Learned estimates of DFT results for known or invented materials (not calculations):

BeCu on GaP(110) by ML-r2SCAN with HSE06 band edges (remark: this method failed a lab check) → E_c − E_F at the interface 1.20 eV
Ca₃Y₄O₉ in #166 by ML-r2SCAN0 → ε_∞ 3.29
Ag(111) bonded to rhombohedral MoB2-structured MoB₂(011̄2) by ML-r2SCAN+rVV10 (remark: this method failed a lab check) → work of separation 2.41 J/m²
amorphous SiO2/HfO2 with an oxide layer of 50% P and 50% U by ML-r²SCAN (remark: a learned potential made the glass; this method failed a lab check; the HfO2 is largely crystalline) → Vth change -0.452 V
BaHfGe₃O₉(0001) surface in #188, from the bulk band edges by ML-HSE → ionisation energy 5.24 eV
Cd2P2O7 in C2/c by ML-HSE → ε_∞ 2.87
ordered Sr₀.₅Ca₀.₅La₃Bi₄ in #47 by ML-r2SCAN+rVV10 → predicted energy gap 0.00 eV
Ag₃GeBr₂F₆ in #12 by ML-HSE → predicted energy gap 0.00 eV
ordered Cd₀.₂Zn₀.₈Se in #119, point defect Tb_Cd by ML-r2SCAN with HSE06 band edges (remark: further charges may be stable; 4f levels left out) → (+/0) charge transition level above the VBM 2.08 eV
ScAlN2 in Pna21 by ML-r²SCAN (remark: without LO-TO splitting) → highest-frequency Γ mode without LO–TO splitting 750 cm⁻¹
SrLaCuSe₂S in #63 by ML-HSE → predicted energy gap 2.03 eV
W₂Al₃ in #129 by ML-r²SCAN → plasma energy ħω_p 3.89 eV